At the ML-r²SCAN level, AgMnPt₂ (space group P4/mmm) shows an interband imaginary permittivity ε″ at 5 eV of 5.54.

According to ML-r²SCAN, a neutral O-site vacancy in As₂BiCoMg₄O₁₂ (space group P2₁/c) has a vacancy-induced Δμ_tot of -0.003 μ_B.

According to ML-r²SCAN, the (10-1) surface of BiO(NO3) (space group P21/m) has a predicted E_gap at the surface of 3.17 eV.

At the ML-r²SCAN+U level, F₁₅O₃RbSr₃V₄ (space group Pm) shows an elastic constant C11 of 88 GPa.

According to ML-r²SCAN, NaCaHI2 (space group P4/nmm) has a cohesive energy per atom of 2.91 eV per atom.

At the ML-r²SCAN level, ZnPt5Au2 (space group I4/mmm) shows an interband imaginary permittivity ε″ at 0.75 eV of 79.

At the ML-r²SCAN level, AgCa₂Ge₂ (space group Immm) shows an interband imaginary permittivity ε″ at 3 eV of 13.2.

At the ML-HSE06 level, KMnFeAgBr6 (space group P1) shows a predicted E_gap with SO coupling of 3.32 eV.

At the ML-r²SCAN level, NiRu₂Zn₃ (space group P4/mmm) shows a R_min at the reflectivity dip of 50.9 %.

At the ML-r²SCAN level, AuCaCoGe₂ (space group I-4m2) shows a longitudinal elastic wave velocity (v_l) of 4.28 km/s.

At the ML-r²SCAN+rVV10 level, BeCd₇S₈ (space group F-43m) shows a minimum lattice thermal conductivity of 0.582 W/m-K.

At the ML-r²SCAN level, Y3RhIr2Sn3 (space group P-62m) shows a T_Debye of 269 K.